These calculated values have been blurred a little, so none is exact.

For a Σ5(310) grain boundary in molybdenum with sulfur atoms occupying interstices 1 and 3, approximate r2SCAN (Ansatz, on a learned potential's structure, mesh ang: 32) gives the segregation energy per defect as about -2.6 eV.
Approximate r2SCAN meta-GGA top of the highest hop in which the guest moves for migration of the Cl_O–V_O pair in rutile SnO₂ (3+ charge state): 1.7 eV.
The approximate r2SCAN meta-GGA partition energy (inside Al0.5Ga0.5As less inside GaAs) for the Al₀.₅Ga₀.₅As/GaAs(001) heterostructure with an interfacial As atom replaced by Bi (impurity sheet density 1.56×10¹⁴ cm⁻²) is 0.22 eV.
The table lists the approximate r2SCAN+rVV10 with HSE06 band edges valence offset (film less substrate) for Cmcm Ta3N5(110) on R-3c Cr2O3(01-12) as 1.27 eV.
The table lists the approximate HSE06 hybrid DFT binding energy (positive if they attract) (Ta_Zr(+1) + H_i(-1) → Ta_Zr–H_i(0)) for the Ta–H complex (Ta_Zr–Hᵢ) in monoclinic ZrO₂ (P2₁/c, #14) as about 0.61 eV.
If approximate HSE06 hybrid DFT is used for C on O's site next to Ge on Zr's site in monoclinic ZrO2 (P21/c), the resulting metastable transition level above valence band (+1/0) is about 2.99 eV.
For a system consisting of the Al₀.₂₅Ga₀.₇₅As-on-GaAs(001) heterointerface, the approximate HSE06 hybrid DFT conduction band offset (Al0.25Ga0.75As less GaAs) is about 0.1 eV.
We report the approximate HSE06 + spin-orbit coupling electron barrier from the first layer into the second for GaAs0.5625P0.4375/In0.25Al0.75As0.9375P0.0625 on GaAs(001) as -0.15 eV.
In the approximate r2SCAN meta-GGA description of Mnᵢ diffusion in rutile SnO₂ (2+ charge state, unpaired electrons: 5), the migration barrier (along [0 0 1]) is about 0.1 eV.
For Ta migration by the interstitial mechanism in GeO2 (P3121, α-quartz, charge +2, unpaired electrons: 1) (remark: In r2SCAN a form with the displaced host atom further from the guest, or the host further rearranged, lies up to 0.3 eV below the lowest compact form), the migration barrier (along [0 0 1]) expected from approximate r2SCAN meta-GGA is about 0.5 eV.
The approximate HSE06 hybrid DFT prediction for the segregation energy (from the interior of Si) of the Ge/Si(111) heterojunction with Cl incorporated interstitially at the interface (impurity sheet density 1.95×10¹⁴ cm⁻²) (remark: another sort of site lies lower) is about -0.2 eV.
We consider In2Se3-tet on PtSeTe (remark: this method failed a lab check: barrier for holes), for which the approximate r2SCAN+rVV10 with HSE06 band edges hole barrier from the lower sheet into the upper is 0.5 eV.
For the P–N complex (P_C–Nᵢ) in 4H-SiC (P6₃mc, #186) (remark: N_i can rearrange into a lower defect), approximate HSE06 hybrid DFT gives the binding energy (positive if they attract) (Fermi level at the valence band's top) as -0.20 eV.
Approximate r2SCAN with HSE06 band edges predicts the electron barrier for PdCoO2 on SiGe(110) (remark: this method failed its lab check) to be 0.01 eV.
The table lists the approximate r2SCAN meta-GGA lowest energy found relative to the nearest pair (charge -3, 4.22 Å apart) for the C–La complex (C_O–La_Hf) in polar orthorhombic HfO₂ (Pca2₁, #29) as about -0.5 eV.
With exchange and correlation described by approximate r2SCAN meta-GGA, the energy relative to the main interface site (in place of Al, in the first atomic layer of Al0.5Ga0.5As) for Be in place of Al or Ga at the interface of Al0.5Ga0.5As on GaAs(001) (1.56×10¹⁴ per cm²) is about 0.08 eV.
Approximate HSE06 hybrid DFT binding energy (positive if they attract) (between neutral defects) for the C–C complex (C_N–C_N) in hexagonal BN: about -0.33 eV.
